Neural-network predictions for real and hypothetical materials (not calculations).

Calculations on the interface between Ti₂In₅ and GaSb(100) with ML-r2SCAN with HSE06 band edges (remark: this method failed a lab check) yield a hole barrier of 0.2 eV.

Calculations on the interface between Y₂Au and 6H-SiC(0001) with ML-r2SCAN with HSE06 band edges (remark: this method failed a lab check) yield a hole barrier of 1.9 eV.

Calculations on the interface between Co and F-terminated diamond(100) with ML-r2SCAN with HSE06 band edges (remark: this method failed a lab check) yield a hole barrier of 3.8 eV.

With ML-r2SCAN with HSE06 band edges, we obtain for the interface between V₂AlC and GaP(110) (remark: this method failed a lab check) a hole barrier of 1.2 eV.

With ML-r2SCAN with HSE06 band edges, we obtain for the interface between PdSi and GaN(0001̄) (remark: this method failed a lab check) a hole barrier of 2.4 eV.

With ML-r2SCAN with HSE06 band edges, we obtain for the interface between ZrCu₅ and AlP(001) (remark: this method failed a lab check) a hole barrier of 1.7 eV.

With ML-r2SCAN with HSE06 band edges, we obtain for Ni3B on AlSb(110) (remark: this method failed a lab check) a hole barrier of 0.7 eV.

With ML-r2SCAN with HSE06 band edges, we obtain for the interface between ZrZn₂ and BAs(001) (remark: this method failed a lab check) a hole barrier of 0.6 eV.

With ML-r2SCAN with HSE06 band edges, we obtain for the interface between NbRh and AlGaN₂(0001̄) (remark: this method failed a lab check) a hole barrier of 2.5 eV.

With ML-r2SCAN with HSE06 band edges, we obtain for the interface between IrSn and H-terminated diamond(100) (remark: this method failed a lab check) a hole barrier of 0.3 eV.

With ML-r2SCAN with HSE06 band edges, we obtain for the interface between MgCu₂ and AlSb(001) (remark: this method failed a lab check) a hole barrier of 0.8 eV.

Calculations on the interface between VNi₂ and ZnO(0001) with ML-r2SCAN with HSE06 band edges (remark: this method failed a lab check) yield a hole barrier of 3.2 eV.